Estimates, from a fitted model

For each compound: ML-estimated forbidden gap [eV]; ML-estimated Debye temperature Θ_D [kelvin]; ML-estimated thermal conductivity [W/m·K]; ML-estimated volume per atom [Å³]; ML-estimated T_m [K]
Mg2Os2O7 = 0.16 540 7.3 10.7 1700
Cs3Ge2Br7 = 2.61 130 0.407 38 690
ScBr3 = 3.95 170 1.70 30 1000
YRbSe2 = 3.23 240 2.42 30 1700
Ge12O = 0.73 300 4.31 21 850
SnZnTl2Te4 = 0.68 140 0.51 31 950
Sr4S2.25O0.75Se = 3.62 280 2.78 26 2100
BaY3CuS7 = 2.00 300 1.23 23 1600